However they are worded, all statements below give machine-learned estimates of the named method's results, not calculations or measurements. Some random noise has been added.

The surrogate r2SCAN prediction for the interfacial segregation energy of interstitial Sc at the Pt2Ge (Fe2P type)/Si (100) interface (remark: an idealized interface) is -3.8 eV.
The surrogate r2SCAN result for the interfacial dopant segregation energy of interstitial Sc at the La/Ge (111) interface (remark: an idealized interface) is -3.4 eV.
We report the surrogate r2SCAN segregation energy per dopant atom for a single C interstitial at an interface site in the WSi2/Ge (110) stack (remark: an idealized interface) as about -3.0 eV.
In this work, the interfacial segregation energy (energy at the preferred interface site, taking the semiconductor interior as zero) for a single Na interstitial in the interfacial region of Yb/Si (110) (remark: an idealized interface) at the surrogate r2SCAN level is -1.52 eV.
Next is Be at a site normally held by Ge at the interface that Ge (110) forms with TiNiGa (remark: an idealized interface), where surrogate r2SCAN puts the segregation energy (negative when the best interface site is more stable than a site inside the semiconductor) at -1.08 eV.
Estimated dopant segregation energy (best interface site relative to the semiconductor interior, negative if the interface is preferred) for interstitial Ag where RhGe meets Si (100) (remark: an idealized interface) (surrogate r2SCAN): about -2.0 eV.
The short answer is that the surrogate r2SCAN interface segregation energy (lowest-energy interface site minus semiconductor bulk site) for an extra Ni atom between lattice sites sitting between the WGe2 film and the Si (100) surface (remark: an idealized interface) is -1.3 eV.
For the interfacial dopant segregation energy for the Ga_Si substitutional defect at the interface of Si (100) with an overlayer of Sc5Sn3 (remark: an idealized interface), the surrogate r2SCAN value is about -1.23 eV.
Within surrogate r2SCAN, the dopant segregation energy for the C_i defect at the junction of Ir and Si (100) (remark: an idealized interface) comes to -2.40 eV.
When interstitial F at the interface of SiGe (100) with an overlayer of YRh2 (relaxed from COD 1537870) (remark: an idealized interface) is treated with surrogate r2SCAN, the dopant segregation energy (positive if the dopant prefers the semiconductor interior to every interface site) is -2.2 eV.
